Estimated by a model fitted to DFT

crystal  symmetry  case  theory  remark  result
monoclinic zirconium oxide  P21/c  nearest-neighbor Cl_O–W_Zr pair  ML-DFT-HSE06  shallow levels aren't counted  (1+/0) charge transition level below the CBM 0.88 eV
4H-SiC  P63mc  Ga on Si's site next to vanadium (V, which isn't a vacancy) on Si's site  estimated DFT-HSE06  shallow levels aren't counted  (1−/2−) charge transition level below the CBM 0.58 eV